We used a machine-learned model to estimate what the named method would give for every value below; these are not calculations or measurements. Some random noise has been added.

The surrogate DFT-r2SCAN number for the work of separation after relaxation of In(101) deposited over 1.1e15 C atoms per square centimetre on NiSi(011) (remark: not checked against measurements) is 0.79 J/m2.
The surrogate DFT-r2SCAN result for the interfacial work of separation (both surfaces relaxed, impurity retained by the one that binds it more strongly) of the interface between Au(111) and BaO-terminated BaZrO<sub>3</sub>(001) containing Cl at 2.3 atoms per nm² (remark: not checked against measurements) is 0.2 J/m2.
For an interstitial Sc atom at the interface of Si(001) with an overlayer of Zr<sub>5</sub>Pb<sub>3</sub> (remark: an idealized interface), the surrogate DFT-r2SCAN bulk-to-interface transfer energy (dopant energy at the best interface site minus that in the semiconductor) is about -1.6 eV.
In this work, the trapping energy (energy released when the neutral cluster binds one more neutral interstitial) for Si containing an extra Li atom between lattice sites attached to the vacancy-dopant cluster P3V at the surrogate DFT-HSE06 level is 2.7 eV.
Next is a Cr–Cr defect pair (Cr_Si–Cr_i) in alpha-quartz silica, where surrogate DFT-HSE06 puts the binding energy for neutral defects (> 0 is attractive) at 6.6 eV.
Estimated binding energy (neutral pair from neutral constituents, positive if bound) for a vacancy of As next to interstitial Na in cubic BAs (F-43m) (surrogate DFT-HSE06): 4.2 eV.
Within the surrogate DFT-HSE06 approximation, the binding energy of the complex (neutral defects, positive = bound) for a complex of a silicon vacancy and manganese in an interstitial position in Si-I takes the value 3.65 eV.
Here the relaxed work of adhesion for an interface holding an amount of B equivalent to 2/3 ML between Re(0001) and Mo<sub>2</sub>C(111) (remark: not checked against measurements) is given by surrogate DFT-r2SCAN as 4.1 J/m2.
As for Mg on the Si sublattice located at the Si(001)/RhSb (relaxed from COD 9009911) boundary (remark: an idealized interface), the best-site segregation energy (interface minus semiconductor interior) with surrogate DFT-r2SCAN comes out at -2.6 eV.
For the Va_Mg-As_O associate in B1 MgO, the binding energy of the complex for neutral defects (energy cost of separating the pair) at the surrogate DFT-HSE06 level of theory is 0.6 eV.
The table lists the surrogate DFT-r2SCAN dopant segregation energy for the Zr interstitial at the interface between YPb<sub>2</sub> (relaxed from COD 1523371) and Si(001) (remark: an idealized interface) as about -1.0 eV.
